Calculated results with some random noise added

Formula  Space group  System  Functional  Remark  Result
monoclinic HfO2  -  complex of Lu in place of one Hf atom and substitutional Zr on the Hf sublattice  approximate HSE06  -  binding energy of the neutral pair -0.03 eV
HfZrO4  Pc  La atom occupying a Zr site next to an Y_Zr substitution, an ordered alloy  approximate HSE06  -  neutral complex dissociation energy 0.66 eV
α-Al2O3  -  C_Al-Y_Al complex  approximate HSE06  -  energy gain upon C_Al(+2) + Y_Al(0) → C_Al–Y_Al(+2) 0.45 eV
diamond cubic Si  Fd-3m  Bi on the Si site next to Ga in place of one Si atom  approximate HSE06  -  Fermi-level-dependent binding energy at the valence band's top 0.81 eV
β-Ga2O3  C2/m  substitutional F on the O sublattice paired with a Ga vacancy  approximate HSE06  the host may rearrange around v_Ga(-2); v_Ga can rearrange into a lower defect  binding energy (Fermi level at mid-gap) 2.06 eV